MoSnF3 in P21 by ML-r2SCAN+rVV10 => cohesive energy per atom 4.57 eV per atom
PtSrP2O7 in Pnma by ML-r2SCAN + spin-orbit coupling => conduction-band spin splitting Δc 0.0 meV